Estimates for ideal, clean interfaces

[ML-predicted r²SCAN+rVV10] NdZn (100) on a Nb₂AlC (0001) substrate: separation work = 3.46 J/m2
[ML-predicted r²SCAN+rVV10] P4/nmm SnO(001) on Pnnm InS(100): separation work = 0.25 J/m2
[ML-predicted r²SCAN+rVV10] Ba₂OTe (001) on a Bi₂Se₃ (0001) substrate: separation work = 0.37 J/m2
[ML-predicted r²SCAN+rVV10] Ir (111) on a LaZn₅ (0001) substrate: separation work = 4.34 J/m2
[ML-predicted r²SCAN+rVV10] ZrSi₂ (010) on a ZnAs (100) substrate (remark: this method failed a lab check: work of separation): separation work = 1.95 J/m2
[ML-predicted r²SCAN+rVV10] CoB (001) on a CaSO₄ (001) substrate (remark: this method failed a lab check: work of separation): separation work = 0.55 J/m2
[ML-predicted r²SCAN+rVV10] Pnma PtGe(101) on P4/mmm MnGa(001): separation work = 3.29 J/m2
[ML-predicted r²SCAN+rVV10] ZrIr₃ (111) on a BaNbO₃ (100) substrate: separation work = 2.72 J/m2
[ML-predicted r²SCAN+rVV10] P63/mmc AgAlO2(11-20) on C2/c Nb2O5(001): separation work = 1.35 J/m2
[ML-predicted r²SCAN+rVV10] Cmme Pb2OClF(001) on P42/mnm TiO2(110): separation work = 0.77 J/m2
[ML-predicted r²SCAN+rVV10] Cr₂O₃ (011̄2) on an InF₃ (101̄4) substrate: separation work = 1.63 J/m2
[ML-predicted r²SCAN+rVV10] CoGe₂ (110) on a TaN (101̄1) [P6̄m2] substrate: separation work = 3.84 J/m2